ML-r2SCAN shifted to the HSE06 gap predicts that BaSrAlTaO₆ (P4/nmm, No. 129) has an index of refraction at 589 nm of 2.04. ML-r2SCAN+rVV10 shifted to the HSE06 gap predicts that beryllium chloride (BeCl₂) (Cm, No. 8) has an index of refraction at 589 nm of 1.68.